Estimates, from a fitted model

# ML-estimated forbidden gap [eV]
Bi2Se2.85S0.15 = 0.53
Zn0.25Ca0.75SeO4 = 4.68
Sr0.4Ba1.6FeScO5 = 2.32
Na2.75Cs0.25As = 0.85
Eu2CaP2 = 0.89
Na0.02K1.98Te3 = 1.01
In1.94O5Sr2Yb0.06 = 3.40
Mg0.25Cd0.75O = 2.77
Lu0.73Dy0.27VO4 = 3.64
ScTiSbO6 = 3.40
Sr3Ga0.2Al1.8As4 = 1.52
V3Pd2C3F11 = 2.39
Rb2HfCl6 = 5.25
NdGdS3 = 2.14
Cs2Hg6S6.3Se0.7 = 1.48
Tm2Te2O7 (space group C2/m) = 3.67
K2GeO3 = 4.83
Nd1.7La0.3Zr2O7 = 4.88
Tl3As0.04P0.96O4 = 3.20
Al3LuMg2Se2Te6 = 2.16
Cs2CdO2 = 3.06
Ho0.3Eu1.53Nb15O32 = 0.60
H3MoNO3 (space group Pmn2_1) = 3.76
Sb3Mn4O15N0.75Br0.25 (space group P312) = 2.40
Al0.92In0.08N = 5.14
Lu1.92Ho0.08O3 = 5.62
GdLuO3 = 5.77
Gd2SiN2O2 = 4.00
Li2BiO3 = 1.84
Hg0.94Pd0.06Cl2 = 3.31
Ag2S0.94Se0.06 = 1.09
TlAuI3 = 1.09